orthorhombic YGdCe3I2Br13 (Pna21, #33) | ML-r2SCAN + SOC | conduction-band spin splitting Δc 3 meV
monoclinic LaTlSiSe4 (P21, #4) | ML-r2SCAN + SOC | conduction-band spin splitting Δc 3 meV